Approximate values: calculated results with some random noise added.

Applied to the Ti–Y complex (Ti_Hf–Y_Hf) in HZO (HfZrO4) (Pc, no. 7, ordered alloy), approximate HSE gives the binding energy (positive if they attract) (between neutral defects) as 0.9 eV.
Modelling the Sc–vacancy complex (Sc_Ti–V_O) in tetragonal strontium titanate (I4/mcm, no. 140) (remark: sensitive to the host's soft mode; the perfect host can distort, which the reference lacks) with approximate HSE, one finds that the binding energy (positive if they attract) (between neutral defects) is 2.82 eV.
The approximate HSE functional places the binding energy (positive if they attract) (between neutral defects) for the Sn–O complex (Sn_Ga–O_i) in IGZO (InGaZnO4) (P2/m, no. 10, ordered alloy) at about 0.43 eV.
If approximate HSE is used for the Mg–N complex (Mg_Ga–N_O) in monoclinic gallium oxide, the resulting binding energy (positive if they attract) (between neutral defects) is about 1.5 eV.
The table lists the approximate HSE binding energy (positive if they attract) (between neutral defects) for the C–In complex (C_As–In_Ga) in zinc-blende gallium arsenide (F-43m, no. 216) as about 0.17 eV.
Property: binding energy (positive if they attract) (between neutral defects); system: the vacancy–H complex (V_N–H_i) in c-boron nitride (remark: v_N–H_i can rearrange into a lower defect; v_N can rearrange into a lower defect); approximate HSE value: about 5.2 eV.
For Si on Ga's site next to Sn on Ga's site in wurtzite GaN (P63mc), the approximate HSE binding energy (positive if they attract) (between neutral defects) is about -0.64 eV.
The approximate HSE prediction for the binding energy (positive if they attract) (between neutral defects) of the La–La complex (La_Hf–La_Hf) in ferroelectric orthorhombic hafnium oxide is about 0.21 eV.
Modelling Bi on Si's site next to Ge on Si's site in diamond cubic Si (Fd-3m) with approximate HSE, one finds that the binding energy (positive if they attract) (between neutral defects) is about 0.16 eV.
For reference, the approximate HSE binding energy (positive if they attract) (between neutral defects) for F on O's site next to a vacancy of Hf in monoclinic HfO2 (P21/c) (remark: the host may rearrange around F_O–v_Hf(0); the host may rearrange around v_Hf(0)) is about 4.08 eV.
For C on O's site next to a vacancy of O in monoclinic HfO2 (P21/c), the binding energy (positive if they attract) (between neutral defects) at the approximate HSE level of theory is 4.01 eV.
